Estimates, from a fitted model

Columns: ML-estimated Poisson's ratio; ML-estimated formation energy [eV/at.]; ML-estimated heat conductivity [W/(m K)]; ML-estimated fusion temperature [K]; ML-estimated volume per atom [Å³]
CsEuInS₃: 0.27, -1.6, 1.06, 1278, 30.4
Eu₄Se₇: 0.27, -1.8, 1.39, 1683, 25.1
Co4Si3: 0.29, -0.44, 17.3, 1504, 11.49
Sb4Mg: 0.27, -0.17, 2.32, 782, 29.8
PGe2: 0.20, -0.07, 12.0, 994, 20.8
Sn₄Se₃: 0.27, -0.36, 1.23, 831, 27.2
In₀.₈₄Te₀.₈Se₀.₂: 0.27, -0.45, 0.53, 955, 31.4
V2SB0.6C0.4: 0.23, -0.9, 21.0, 2189, 11.49
RbEu(CdAs)₄: 0.27, -0.58, 1.54, 1212, 26.6
Co0.75S0.25Sb3: 0.24, -0.14, 2.55, 1011, 23.4
Zn2HfO4: 0.33, -2.7, 5.7, 1958, 11.82
Mg₀.₇Cd₀.₃: 0.29, -0.08, 70, 780, 22.0
NdZr₆Cl₇O₂₂: 0.29, -2.0, 2.17, 1010, 16.54
La₀.₁₅Nd₀.₈₅Ni₀.₇₂Bi₂.₁₄ (P4/nmm, no. 129): 0.32, -0.64, 9.1, 1339, 25.9
HfBr₄O₁₂: 0.25, -0.49, 1.67, 633, 15.26
CaRu₀.₃₁₇₆Co₁.₂₇₀₄Ni₀.₃₀₂As₂: 0.27, -0.65, 10.0, 1358, 16.95
SrZrAs₂O₈: 0.25, -2.5, 2.90, 1626, 14.55
EuBr3: 0.29, -2.0, 1.14, 879, 30.1
NbTiNO: 0.27, -2.1, 12.8, 2243, 10.97
Sm2BaAl2Te7: 0.26, -1.3, 0.52, 1320, 33.2
Ni₆W₆O (Fd-3m, no. 227): 0.29, -0.18, 10.5, 1969, 12.61
NbGe₀.₀₄₉Ga₀.₉₃₁: 0.26, -0.41, 9.6, 1794, 16.42
CaEu₂ (P6₃/mmc, no. 194): 0.22, -0.11, 6.8, 1002, 46.1
OP: 0.22, -1.6, 7.7, 591, 16.57
Nb₃Pd₂: 0.37, -0.26, 32.4, 1829, 16.41
Hf₅Ge₃B: 0.22, -0.8, 13.5, 2446, 17.18
P6/mmm LaSnCo4: 0.34, -0.22, 10.2, 1463, 15.96
Ti3AlN: 0.26, -1.0, 17.0, 2110, 13.91
V₂Si: 0.26, -0.55, 12.6, 2206, 13.31
K₃YbBr₃Cl₃: 0.28, -2.3, 1.00, 943, 33.1
Ba0.92Ni4Sb10.92Sn1.08: 0.27, -0.30, 10.4, 1091, 23.5